Compound & Symmetry & Case & Method & Result \\
\hline
Ca30 Fe1 Ni1 O32 & P4/mmm & calculated at 300 K & ML-r2SCAN+U & κ_lat without phonon-isotope scattering 12.6 W/m·K \\
Cu1 S1 Sc1 Se2 Sn1 & Cmcm & - & ML-r2SCAN & average lattice thermal conductivity κL at room temperature without isotope scattering (Boltzmann transport equation, r2SCAN) 1.18 W/m·K \\
Co1 Mg1 O4 Pd1 & Imma & calculated at 300 K & ML-r2SCAN+U & κ_lat without phonon-isotope scattering 23.8 W/m·K \\
As4 Ba3 Si2 & C2/c & - & ML-r2SCAN & average lattice thermal conductivity κL at room temperature without isotope scattering (Boltzmann transport equation, r2SCAN) 1.28 W/m·K \\
silver pertechnetate & I41/a & calculated at 300 K & ML-r2SCAN+rVV10 & κ_lat without phonon-isotope scattering 0.99 W/m·K \\
Bi6 In1 Na2 Sb1 Se13 & Cm & calculated at 300 K & ML-r2SCAN+rVV10 & κ_lat without phonon-isotope scattering 0.70 W/m·K \\
Al2 Fe1 N3 & P63mc & temperature: 300 & ML-r2SCAN & average lattice thermal conductivity κL at room temperature without isotope scattering (Boltzmann transport equation, r2SCAN) 112 W/m·K \\
Ba1 Cu1 Er1 S3 & Cmcm & calculated at 300 K & ML-r2SCAN+rVV10 & κ_lat without phonon-isotope scattering 3.00 W/m·K \\
Be1 Ca1 Gd2 O5 & Pna21 & calculated at 300 K & ML-r2SCAN & κ_lat without phonon-isotope scattering 2.39 W/m·K \\
CsSiAsTe & P-43m & - & ML-r2SCAN+rVV10 & average lattice thermal conductivity κL at room temperature without isotope scattering (Boltzmann transport equation, r2SCAN) 0.68 W/m·K \\
Ga1 O6 Sr2 W1 & P21/c & calculated at 300 K & ML-r2SCAN+U & κ_lat without phonon-isotope scattering 3.6 W/m·K \\
Ca2Nd4ZrNi4O14 & P-1 & at 300 K & ML-r2SCAN+U & κ_lat without phonon-isotope scattering 2.89 W/m·K \\
Ag2 Cd1 Si1 Te4 & Pmn21 & - & ML-r2SCAN+rVV10 & average lattice thermal conductivity κL at room temperature without isotope scattering (Boltzmann transport equation, r2SCAN) 0.76 W/m·K \\
manganese tantalate & Pbcn & calculated at 300 K & ML-r2SCAN+U & κ_lat without phonon-isotope scattering 5.6 W/m·K \\
CsNpF6 & R-3 & at 300 K & ML-r2SCAN & κ_lat without phonon-isotope scattering 0.74 W/m·K \\
Hg3 Mg2 Te8 Y2 & I-42m & temperature: 300 & ML-r2SCAN & average lattice thermal conductivity κL at room temperature without isotope scattering (Boltzmann transport equation, r2SCAN) 0.53 W/m·K \\
BaO & P4/nmm & - & ML-r2SCAN & average lattice thermal conductivity κL at room temperature without isotope scattering (Boltzmann transport equation, r2SCAN) 3.5 W/m·K \\
potassium metavanadate & Pbcm & calculated at 300 K & ML-r2SCAN & κ_lat without phonon-isotope scattering 1.23 W/m·K \\
Bi1 Ca1 Ga1 Mn1 O6 & Pc & calculated at 300 K & ML-r2SCAN+U & κ_lat without phonon-isotope scattering 2.34 W/m·K \\
Na4Rh3Ge3O12I & P-43n & at 300 K & ML-r2SCAN & κ_lat without phonon-isotope scattering 3.05 W/m·K \\
Co1 Mg1 Mn3 O8 & R-3m & calculated at 300 K & ML-r2SCAN+U & κ_lat without phonon-isotope scattering 20.4 W/m·K \\
Al3 As1 Li2 S4 & I-4m2 & temperature: 300 & ML-r2SCAN+D4 & average lattice thermal conductivity κL at room temperature without isotope scattering (Boltzmann transport equation, r2SCAN) 28.7 W/m·K \\
Ge1 Sc2 Te4 & C2/m & calculated at 300 K & ML-r2SCAN+rVV10 & κ_lat without phonon-isotope scattering 1.16 W/m·K \\
ordered Mg0.5Cd0.5I2 & R-3m & temperature: 300 & ML-r2SCAN+rVV10 & average lattice thermal conductivity κL at room temperature without isotope scattering (Boltzmann transport equation, r2SCAN) 1.34 W/m·K \\